Surrogate-model predictions

Calculations on Se on O's site next to Se on O's site in HfO2 in Pca21 with ML-HSE06 (remark: shallow levels aren't counted) yield a transition level above valence band (+4/+2) of 1.46 eV.

With surrogate HSE06, we obtain for Li at an interstitial site immediately neighbouring substitutional Br on the Si site in 4H-SiC (remark: shallow levels aren't counted) a +1/0 level relative to the VBM of 1.85 eV.

With ML-estimated HSE06, we obtain for Se on the O sublattice as a nearest neighbour of one F atom in an interstitial position in β-Ga2O3 (remark: shallow levels aren't counted) a ε(+4/+3) referenced to the valence band edge of 0.24 eV.

With ML-HSE06, we obtain for the first-neighbour pair formed by substitutional W on the Zr site and the Ge_Zr substitutional defect in monoclinic ZrO2 (remark: shallow levels aren't counted) a ε(+3/+2) referenced to the valence band edge of 0.16 eV.

Calculations on Fe on Si's site next to La on Si's site in β-Si3N4 with ML-estimated HSE06 (remark: shallow levels aren't counted) yield a transition level above valence band (-1/-2) of 2.24 eV.

Calculations on substitutional Cu on the In site in the first coordination shell of an interstitial Fe atom in zinc-blende InP with ML-predicted HSE06 (remark: shallow levels aren't counted) yield a (0/-1) level measured from the valence band maximum of 0.9 eV.

Calculations on Re replacing a Mo atom beside a Ga atom occupying a Mo site in 2H-MoS2 with ML-predicted HSE06 (remark: shallow levels aren't counted) yield a -1/-2 level relative to the VBM of 0.89 eV.

Calculations on the Co_i defect with Ti on the Hf sublattice as its nearest neighbour in Hf0.5Zr0.5O2 in hafnia's polar orthorhombic form, with Hf and Zr in alternate (001) planes with surrogate HSE06 (remark: shallow levels aren't counted) yield a position of the +2/+1 level above the VBM of 2.74 eV.